Machine-learning estimates, not calculations

When vacancy-mediated chlorine diffusion on the carbon sublattice in 3C-SiC (space group F-43m) (charge state -1) is calculated with ML-predicted HSE, the migration barrier is 3.99 eV.
When bromine interstitial migration in polar orthorhombic HfO2 (space group Pca2_1) (charge state +3) is calculated with ML-predicted r²SCAN, the migration barrier is 1.66 eV.